Estimated by a model fitted to DFT

zinc-blende GaAs, N_As substitution next to interstitial cobalt by estimated HSE06 → association energy for N_As(0) + Co_i(+1) → N_As–Co_i(+1) 0.09 eV
4H-SiC in P63mc, Au_Si-F_C pair by surrogate HSE06 → complex binding energy, Au_Si(-2) + F_C(+1) → Au_Si–F_C(-1) 3.21 eV
rhombohedral YOF, Nb on the Y site paired with a Y vacancy, q = -1 by ML-predicted r2SCAN → hopping barrier for long-range diffusion 3.43 eV
monoclinic ZrO2, one S atom in place of a host O atom in the first coordination shell of an interstitial K atom by ML-predicted HSE06 (remark: shallow levels aren't counted) → +7/+5 charge-state transition energy above the VBM 0.78 eV